Approximate values: calculated results with some random noise added.

In the approximate DFT-HSE06 description of interstitial Pt diffusion in wurtzite BeO (charge state +2), the migration barrier in all three dimensions is 1.41 eV.
Evaluating the grain boundary segregation energy per defect for the Σ19(331) GB of Rh decorated with N in interstice 1 with approximate r²SCAN (VASP, on a learned potential's structure, cutoff ev: 450, mesh ang: 32, semicore: True) gives about -1.2 eV.
As for the interface between In0.25Ga0.75As and the GaAs(001) substrate, the valence-band edge of In0.25Ga0.75As above that of GaAs with approximate DFT-r2SCAN comes out at 0.2 eV.
The approximate DFT-HSE06 prediction for the impurity segregation energy (interface minus bulk InP) of Mn replacing Ga or In at the interface of In0.5Ga0.5As grown on InP(001) (1.43×10¹⁴ per cm²) is about -0.10 eV.
For the Schottky barrier Φ_n for TiGa3 on In2AsP(110) (remark: this method failed its lab check), the approximate r²SCAN with HSE06 band edges value is 0.32 eV.
Estimated conduction-band edge of ZrSe3 above that of Y3TaO7 for monoclinic ZrSe3(001) on an orthorhombic Y3TaO7(100) substrate (approximate r²SCAN+rVV10 with HSE06 band edges): -3.4 eV.
The approximate DFT-r2SCAN valence-band edge of In0.5Ga0.5As above that of InP for the interface between In0.5Ga0.5As and the InP(001) substrate is about 0.38 eV.
If you need the transition level (0/2-) below E_c for Mg on Hf's site next to Sn on Hf's site in monoclinic HfO2 (P21/c), approximate DFT-HSE06 gives 4.20 eV.
We consider Al on Sn's site next to In on Sn's site in rutile SnO2 (P42/mnm) (remark: the host may rearrange around Al_Sn–In_Sn(+1)), for which the approximate PBE0 E_b ((Al_Sn-In_Sn)• formed from Al_Sn• + In_Sn×, isolated defects minus complex) is about 0.90 eV.
When Ia-3 Sc2O3(110) on P21/m ZrS3(001) is treated with approximate r²SCAN+rVV10 with HSE06 band edges, the valence-band edge of Sc2O3 above that of ZrS3 is 0.39 eV.
What does approximate r²SCAN (VASP, unrelaxed) give for the energy change on segregation from the bulk of P for Si in plane 1 (site 1, with 2 Ge and 2 Si as neighbours) at a contact of amorphous Ti0.33(Si,Ge)0.67 on Si0.5Ge0.5, sample 2? about -1.0 eV.
System: the In0.25Ga0.75As0.4375P0.5625/GaAs heterojunction on GaAs(110); functional: approximate HSE06 + SOC; conduction-band edge of GaAs above that of In0.25Ga0.75As0.4375P0.5625: -0.17 eV.
According to approximate DFT-r2SCAN, the ΔG_seg (bulk → GB) for the W impurity in Pt at T = 750 K equals -0.2 eV.
Checked the approximate DFT-r2SCAN migration barrier along [0 1 0] for interstitial O diffusion in orthorhombic NiSi and got 0.62 eV.
The metastable double acceptor level (-/2-) below E_c that approximate DFT-HSE06 assigns to Sc on Ti's site next to a vacancy of Sr in tetragonal SrTiO3 (I4/mcm) (remark: sensitive to the host's soft mode; the perfect host can distort, which the reference lacks) is 2.4 eV.
The approximate DFT-HSE06 result for the double donor level (2+/+) below E_c of substitutional vanadium on the Si site complexed with substitutional P on the C site in 4H-SiC is about 2.06 eV.
For a-ZrO2 covered by crystalline Ta3WC4, with 4.5 O/nm² at the interface (remark: a learned potential made the glass), we find the approximate DFT-r2SCAN work of adhesion W_ad for rigid separation to be about 4.24 J m-2.
